Estimates for ideal, clean interfaces

* L12 CuAu<sub>3</sub>(111) deposited on hexagonal InGaO<sub>3</sub>(0001): surrogate r²SCAN+rVV10 (remark: this method failed a lab check: work of separation) W<sub>sep</sub> 0.97 J m⁻²
* α-V<sub>2</sub>C(110) deposited on orthorhombic ZrSi(001): surrogate r²SCAN+rVV10 W<sub>sep</sub> 3.58 J m⁻²
* cubic SrPd<sub>2</sub>(110) deposited on ilmenite-type CaSnO<sub>3</sub>(10-14): surrogate r²SCAN+rVV10 (remark: this method failed a lab check: work of separation) W<sub>sep</sub> 1.63 J m⁻²
* rhombohedral PtTe(0001) deposited on cubic Rb2PtCl6(111): surrogate r²SCAN+rVV10 (remark: this method failed a lab check: work of separation) W<sub>sep</sub> 0.3 J m⁻²
* cubic SiC<sub>2</sub>N<sub>4</sub>(100) deposited on cubic PbS(100): surrogate r²SCAN+rVV10 W<sub>sep</sub> 0.52 J m⁻²
* tetragonal FePt(001) deposited on tetragonal MoO<sub>2</sub>(101): surrogate r²SCAN+rVV10 W<sub>sep</sub> 2.71 J m⁻²
* Pm-3m TiRe(110) on P4/mbm Nb3B2(100): surrogate r²SCAN+rVV10 W<sub>sep</sub> 5.18 J m⁻²
* Sn(100)/PtCoO<sub>2</sub>(11−20) interface: surrogate r²SCAN+rVV10 (remark: this method has passed no lab check, and failed one on pairs that react) W<sub>sep</sub> 1.96 J m⁻²
* trigonal BaZnO<sub>2</sub>(01-12) deposited on cubic TiCoSb(110): surrogate r²SCAN+rVV10 W<sub>sep</sub> 1.99 J m⁻²
* hexagonal YGa<sub>2</sub>(0001) deposited on CsCl-type PrCd(111): surrogate r²SCAN+rVV10 W<sub>sep</sub> 2.23 J m⁻²
* trigonal Nd<sub>2</sub>O<sub>2</sub>Se(0001) deposited on trigonal Mg<sub>4</sub>Ta<sub>2</sub>O<sub>9</sub>(0001): surrogate r²SCAN+rVV10 W<sub>sep</sub> 1.03 J m⁻²
* cubic Mg<sub>3</sub>NF<sub>3</sub>(100) deposited on rhombohedral NaInSe<sub>2</sub>(10-14): surrogate r²SCAN+rVV10 W<sub>sep</sub> 0.81 J m⁻²